Machine-learning estimates, not calculations

Task: estimate the ML-estimated r2SCAN result for Pt on interstitial sites [+1] in LiTaO3 (rhombohedral).
Answer: migration enthalpy 1.47 eV

Task: estimate the ML-HSE06 result for the first-neighbour pair formed by an interstitial Li atom and a single Sn atom replacing B in bulk hexagonal BN.
Answer: fixed-charge binding energy (q = 0) 2.42 eV